Surrogate-model predictions

crystalline InGaZnO4, with Ga and Zn ordered in rows, Ti_Zn substitution beside substitutional hafnium on the indium sublattice
functional: ML-HSE06
association energy for Hf_In(+1) + Ti_Zn(+2) → Hf_In–Ti_Zn(+3): -0.38 eV

Si-I, interstitial vanadium atom next to Zn on a lattice site
functional: estimated HSE06 hybrid DFT
binding energy (positive if they attract) (Fermi level at the conduction band's bottom): 1.27 eV

diamond-cubic Ge, interstitial Ni atom with a vacancy left by a missing Ge atom as its nearest neighbour
functional: estimated HSE06
binding energy (positive if they attract) (between neutral defects): 1.31 eV

hexagonal La2O3, F on O's site next to S on O's site
functional: ML-estimated HSE06
binding energy with the Fermi level at the conduction band's bottom: 0.37 eV

zinc-blende SiGe (F-43m), P on the Si sublattice with one N atom in an interstitial position as its nearest neighbour, an ordered alloy
functional: ML-predicted HSE06
binding energy, neutral complex from neutral partners: 1.26 eV

monoclinic ZrO2, Ba_Zr substitution paired with F replacing an O atom
functional: surrogate HSE06
binding energy for Ba_Zr(0) + F_O(+1) → Ba_Zr–F_O(+1): 0.61 eV

cubic GaAs, Si_Ga-Zr_Ga pair
functional: estimated HSE06
binding energy with the Fermi level at the conduction band's bottom: -0.22 eV

zinc-blende GaP, complex of an extra C atom between lattice sites and one Be atom in place of a host Ga atom at nearest-neighbour separation
functional: surrogate HSE06
binding energy, neutral complex from neutral partners: 1.93 eV

α-quartz SiO2 (P3221), Ga on Si's site next to interstitial C
functional: ML-HSE06
energy released by the reaction Ga_Si(-1) + C_i(-2) → Ga_Si–C_i(-3): -1.09 eV

polar orthorhombic HfO2, complex of one Ni atom in an interstitial position and a single Sc atom replacing Hf at nearest-neighbour separation
functional: estimated HSE06
pair binding energy (Sc_Hf(-1) + Ni_i(+2) → Sc_Hf–Ni_i(+1)): 0.71 eV

wurtzite GaN (P63mc), first-neighbour pair formed by a single Cr interstitial and the Be interstitial
functional: ML-predicted HSE06
binding energy of the +2 complex: 0.72 eV

rock-salt MgO, Zn_Mg-Co_i pair
functional: ML-HSE06
stabilization energy of the pair in Zn_Mg(0) + Co_i(-1) → Zn_Mg–Co_i(-1): 0.78 eV